Machine-learning estimates (not calculations).

| Crystal | Symmetry | Functional | Remark | Result |
|---|---|---|---|---|
| Y2Au3Ge | Pmm2 | ML-DFT-r2SCAN | - | bulk modulus 98 GPa |
| Si–Ti–O–N glass (22.2 at.% Si, 11.9 at.% Ti, 61.3 at.% O and 4.6 at.% N) | - | ML-DFT-HSE06 | a learned potential made the glass | predicted gap with tail states 3.8 eV |
| monoclinic Fe2Ni3Sn intermetallic | C2/m | ML-DFT-r2SCAN | - | formation energy -0.1 eV/atom |
| B13C2(01-12) contact on Cu3VS4(100) | - | ML-r2SCAN+rVV10 with HSE06 band edges | this method failed a lab check | electron barrier 0.7 eV |